ZrSi2 on AlN(10-10) by ML-r2SCAN with HSE06 band edges (remark: this method failed a lab check) => E$_{c}$ − E$_{F}$ at the interface 2.34 eV
GaN(0001)–YPt$_{3}$ interface by ML-r2SCAN with HSE06 band edges (remark: this method failed a lab check) => E$_{c}$ − E$_{F}$ at the interface 1.39 eV
Si(111)–Ni$_{5}$Ga$_{3}$ interface by ML-r2SCAN with HSE06 band edges (remark: this method failed a lab check) => E$_{c}$ − E$_{F}$ at the interface 0.55 eV
AlGaAs$_{2}$(001)–Zr$_{2}$Si interface by ML-r2SCAN with HSE06 band edges (remark: this method failed a lab check) => E$_{c}$ − E$_{F}$ at the interface 0.80 eV
YIr on N-terminated diamond(001) by ML-r2SCAN with HSE06 band edges (remark: this method failed a lab check) => E$_{c}$ − E$_{F}$ at the interface 3.58 eV
Ga$_{2}$AsP(001)–CaAu$_{5}$ interface by ML-r2SCAN with HSE06 band edges (remark: this method failed a lab check) => E$_{c}$ − E$_{F}$ at the interface 0.98 eV
Si(110)–ScGe interface, with Sr segregated at the interface by ML-r2SCAN with HSE06 band edges (remark: this method failed a lab check) => E$_{c}$ − E$_{F}$ at the interface 0.42 eV
Ge(110)–Cr$_{3}$Ga interface by ML-r2SCAN with HSE06 band edges (remark: this method failed a lab check) => E$_{c}$ − E$_{F}$ at the interface 0.50 eV
N-terminated diamond(110)–TiB interface by ML-r2SCAN with HSE06 band edges (remark: this method failed a lab check) => E$_{c}$ − E$_{F}$ at the interface 2.71 eV
InP(100)–TiFe interface by ML-r2SCAN with HSE06 band edges (remark: this method failed a lab check) => E$_{c}$ − E$_{F}$ at the interface 0.28 eV
CdTe(110)–NbPtSi interface by ML-r2SCAN with HSE06 band edges (remark: this method failed a lab check) => E$_{c}$ − E$_{F}$ at the interface 0.16 eV
Si(110)–Ni interface by ML-r2SCAN with HSE06 band edges (remark: this method failed a lab check) => E$_{c}$ − E$_{F}$ at the interface 0.54 eV
GaP(100)–WB$_{2}$ interface by ML-r2SCAN with HSE06 band edges (remark: this method failed a lab check) => E$_{c}$ − E$_{F}$ at the interface 1.06 eV
AlGaN$_{2}$(0001)–LaOs$_{2}$ interface by ML-r2SCAN with HSE06 band edges (remark: this method failed a lab check) => E$_{c}$ − E$_{F}$ at the interface 0.66 eV
diamond(111)–VPt$_{3}$ interface by ML-r2SCAN with HSE06 band edges (remark: this method failed a lab check) => E$_{c}$ − E$_{F}$ at the interface 4.17 eV
Si(111)–CuAl$_{2}$ interface, with B segregated at the interface by ML-r2SCAN with HSE06 band edges (remark: this method failed a lab check) => E$_{c}$ − E$_{F}$ at the interface 0.77 eV
6H-SiC(000-1)–Hf interface by ML-r2SCAN with HSE06 band edges (remark: this method failed a lab check) => E$_{c}$ − E$_{F}$ at the interface 0.49 eV
MgRh on diamond(111) by ML-r2SCAN with HSE06 band edges (remark: this method failed a lab check) => E$_{c}$ − E$_{F}$ at the interface 4.26 eV
4H-SiC(000-1)–AuZn interface by ML-r2SCAN with HSE06 band edges (remark: this method failed a lab check) => E$_{c}$ − E$_{F}$ at the interface 2.59 eV
3C-SiC(110)–Y$_{5}$Si$_{3}$ interface by ML-r2SCAN with HSE06 band edges (remark: this method failed a lab check) => E$_{c}$ − E$_{F}$ at the interface 0.55 eV
diamond(110)–Lu interface by ML-r2SCAN with HSE06 band edges (remark: this method failed a lab check) => E$_{c}$ − E$_{F}$ at the interface 4.31 eV
c-BN(110)–YSn$_{3}$ interface by ML-r2SCAN with HSE06 band edges (remark: this method failed a lab check) => E$_{c}$ − E$_{F}$ at the interface 2.32 eV
NiB on O-terminated diamond(001) by ML-r2SCAN with HSE06 band edges (remark: this method failed a lab check) => E$_{c}$ − E$_{F}$ at the interface 3.11 eV
diamond(100)–Ga interface by ML-r2SCAN with HSE06 band edges (remark: this method failed a lab check) => E$_{c}$ − E$_{F}$ at the interface 4.68 eV
c-BN(001)–Ta$_{5}$Si$_{3}$ interface by ML-r2SCAN with HSE06 band edges (remark: this method failed a lab check) => E$_{c}$ − E$_{F}$ at the interface 3.10 eV
AlGaN$_{2}$(0001)–MoIr$_{3}$ interface by ML-r2SCAN with HSE06 band edges (remark: this method failed a lab check) => E$_{c}$ − E$_{F}$ at the interface 2.49 eV
SiGe(110)–TaPd$_{2}$ interface by ML-r2SCAN with HSE06 band edges (remark: this method failed a lab check) => E$_{c}$ − E$_{F}$ at the interface 0.71 eV
β-Ga$_{2}$O$_{3}$(100)–ScRh$_{3}$ interface by ML-r2SCAN with HSE06 band edges (remark: this method failed a lab check) => E$_{c}$ − E$_{F}$ at the interface 0.23 eV
Ni2Ga3 on diamond(111) by ML-r2SCAN with HSE06 band edges (remark: this method failed a lab check) => E$_{c}$ − E$_{F}$ at the interface 4.33 eV
InGaP$_{2}$(001)–CrB interface by ML-r2SCAN with HSE06 band edges (remark: this method failed a lab check) => E$_{c}$ − E$_{F}$ at the interface 0.78 eV
BeTe(110)–Y$_{5}$Si$_{3}$ interface by ML-r2SCAN with HSE06 band edges (remark: this method failed a lab check) => E$_{c}$ − E$_{F}$ at the interface 1.16 eV
Si(100)–YTe interface, with Ga segregated at the interface by ML-r2SCAN with HSE06 band edges (remark: this method failed a lab check) => E$_{c}$ − E$_{F}$ at the interface 0.38 eV